Formula	Functional	Volumetric mass density [g/cm³]
Ge71Se29 glass	an ML model of a learned potential	4.76
Si0.57Sr0.41Y0.02OxNy glass (N/(N+O) = 0.33)	an ML model of a learned potential	3.59
As50Ge7S36Si7 glass	an ML model of a learned potential	3.37
Si0.85Ta0.09Mg0.06OxNy glass (N/(N+O) = 0.2)	an ML model of a learned potential	2.98
amorphous Ga2O3-MgO (molar ratio 37:63)	an ML model of a learned potential	3.73
S21Sb18Se61 glass	an ML model of a learned potential	4.28
Ga10Ge18Se60Si12 glass	an ML model of a learned potential	4.08
Si0.86Ta0.09La0.05OxNy glass (N/(N+O) = 0.31)	an ML model of a learned potential	3.31
S65Sb22Si13 glass	an ML model of a learned potential	2.97
amorphous Si76Al24 oxide	an ML model of a learned potential	2.28
As31S56Sb13 glass	an ML model of a learned potential	3.39
Sb19Se29Te52 glass	an ML model of a learned potential	5.59
amorphous Sb20Ga12S49Se19	an ML model of a learned potential	4.03
Si0.87Al0.09Ti0.04OxNy glass (N/(N+O) = 0.25)	an ML model of a learned potential	2.52
As6Ge18S33Se26Si17 glass	an ML model of a learned potential	3.01
amorphous Ta53As47 oxide	an ML model of a learned potential	5.22